formula, space group, theory, magnitude of the piezoelectric charge constant under hydrostatic pressure [pC/N]
ZnFeTi(AsO₄)₃, "P1, #1", ML-r2SCAN+U and HSE06, 1.42
Cu₂CdSiTe₃S, "Cm, #8", ML-DFT (r2SCAN), 1.14
MoN₄O₁₂, "R3m, #160", ML-r2SCAN+U and HSE06, 5.27
Bi₄MnOS₆, "P6₃mc, #186", ML-r2SCAN and HSE06, 12.34
Al₇Te₁₀, "R32, #155", ML-DFT (r2SCAN), 0.41
MgZnHf2O6, R3, ML-DFT (r2SCAN), 3.63
C10H15NO3, P21, ML-DFT (r2SCAN), 1.97
AgHg2AlS4, Pmn21, ML-DFT (r2SCAN), 0.90